Surrogate-model predictions

α-quartz SiO2, Te at an O site beside S on the O site by ML-HSE06 (remark: shallow levels aren't counted) -> +3/+2 level relative to the VBM 0.08 eV
wurtzite GaN (space group P63mc), nearest-neighbour configuration of substitutional F on the N site and S on the N sublattice by ML-estimated HSE06 -> binding energy (positive if they attract) (Fermi level at mid-gap) -0.79 eV
polar orthorhombic HfO2, Zr on Hf's site next to interstitial Li by surrogate HSE06 -> binding energy (positive if they attract) (between neutral defects) 0.29 eV
BAs, Ni(i)(+1), zinc-blende by surrogate r2SCAN -> migration barrier 1.1 eV
diamond-cubic Ge (space group Fd-3m), nearest-neighbor pair of an extra, interstitial N atom and Sn in place of one Ge atom by ML-estimated HSE06 (remark: shallow levels aren't counted) -> transition level above valence band (0/-1) 0.67 eV
2H-WSe2, C_i-Na_i pair by ML-HSE06 -> fixed-charge binding energy for C_i(+1) + Na_i(+1) → C_i–Na_i(+2) -0.13 eV
Al2O3, W on Al moving with a neighbouring V_Al in charge state -2, θ-phase by ML-estimated r2SCAN -> migration barrier 3.09 eV
Si-I, one Cl atom in an interstitial position and a single C interstitial side by side by surrogate HSE06 (remark: shallow levels aren't counted) -> location of ε(+1/0) above the valence band edge 0.46 eV
rock-salt MgO, C_Mg-Sn_Mg complex by ML-HSE06 (remark: shallow levels aren't counted) -> energy of the -2/-4 transition above the valence band top 6.39 eV
HfZrO4 (space group Pc), substitutional Al on the Hf sublattice next to Ge substituting for Zr, an ordered alloy by ML-estimated HSE06 -> pair binding energy for a Fermi level at the host's own trapped hole's level 0.35 eV
wurtzite AlN, first-neighbour pair formed by Ga on the Al sublattice and a single Sr atom replacing Al by ML-estimated HSE06 -> defect-pair binding energy for Ga_Al(0) + Sr_Al(-1) → Ga_Al–Sr_Al(-1) -0.03 eV
cubic BN, Cd on the B sublattice in the first coordination shell of the H interstitial by ML-predicted HSE06 (remark: shallow levels aren't counted) -> ε(0/-2) above the valence band maximum 5.07 eV
HfSiO4 (space group I41/amd), interstitial arsenic diffusion, zircon-type, charge +5 by ML-predicted r2SCAN -> long-range migration barrier 1.52 eV
rock-salt TiN, Na_N with a neighbouring V_N by ML-r2SCAN -> migration barrier 3.38 eV
β-Ga2O3, one K atom in an interstitial position in the first coordination shell of substitutional S on the O site by surrogate HSE06 (remark: shallow levels aren't counted) -> E_C − ε(+5/+3) 3.31 eV
La2O3 (space group P-3m1), interstitially diffusing I in the +3 charge state, hexagonal by ML-predicted HSE06 -> energy barrier for diffusion (excluding formation) 1.44 eV
zircon (ZrSiO4), P in place of one Si atom next to a Co atom at an interstitial site by ML-estimated HSE06 -> energy lowering upon pairing, P_Si(-1) + Co_i(0) → P_Si–Co_i(-1) 1.23 eV
zinc-blende GaP (space group F-43m), Te on P's site next to interstitial vanadium (V, which isn't a vacancy) by estimated HSE06 -> binding energy Eb (positive means attraction) for Fermi level in the middle of the gap -0.23 eV
Y3Al5O12, Pd interstitial in charge state +1, garnet by estimated HSE06 -> kinetic barrier to long-range diffusion 0.51 eV
zinc-blende ZnSe (space group F-43m), F_Se-V_Zn pair by surrogate HSE06 (remark: shallow levels aren't counted) -> location of ε(+1/0) above the valence band edge 0.33 eV
AlAs (space group F-43m), Sr(Al) diffusing via V(Al) in charge state -4, zinc-blende by ML-estimated r2SCAN -> activation energy for migration 2.36 eV
monoclinic ZrO2, C substituting O and migrating via a O vacancy in the -2 charge state by ML-r2SCAN -> hopping barrier for long-range diffusion 2.83 eV
orthorhombic Si2N2O, Ag_Si substitution paired with a H interstitial by ML-predicted HSE06 (remark: shallow levels aren't counted) -> 0/-1 ionization level above the VBM 1.69 eV
SiGe, ordered as zinc blende (the real alloy is random), substitutional B on the Ge sublattice next to Bi at a Si site by surrogate HSE06 -> complex binding energy with E_F at the valence band's top 0.59 eV
InGaZnO4 (space group P2/m), Be substituting for Zn immediately neighbouring the K interstitial, an ordered alloy by ML-predicted HSE06 -> binding energy (positive if they attract) (Be_Zn(0) + K_i(+1) → Be_Zn–K_i(+1)) 0.27 eV
CaF2 (space group Fm-3m), mobile interstitial Ba in the +2 charge state, fluorite-type by estimated r2SCAN -> migration barrier 2.39 eV
zinc-blende GaAs (space group F-43m), S_As substitutional defect in the first coordination shell of Hf occupying one Ga site by estimated HSE06 (remark: shallow levels aren't counted) -> transition level above valence band (+2/0) 1.04 eV
2H-MoS2 (space group P63/mmc), interstitial K next to interstitial vanadium (V, which isn't a vacancy) by ML-estimated hybrid DFT (HSE06) -> association energy (energy cost of separating the pair) for K_i (q = +1) + vanadium_i (q = +2) -> (K_i-vanadium_i) (q = +3) -0.64 eV
In2O3, B interstitial in the -1 charge state, bixbyite by surrogate r2SCAN -> hopping barrier for long-range diffusion 1.83 eV
3C-SiC, Ge on Si's site next to O on C's site by ML-predicted HSE06 (remark: shallow levels aren't counted) -> ε(+2/+1) above the valence band maximum 1.73 eV
GaSb-I, complex of Al substituting for Ga and a Mn interstitial by surrogate HSE06 -> neutral binding energy 0.12 eV
rutile TiO2, complex of a Cr_i interstitial and a Mn_i interstitial by ML-predicted HSE06 (remark: shallow levels aren't counted) -> location of ε(+2/+1) above the valence band edge 2.74 eV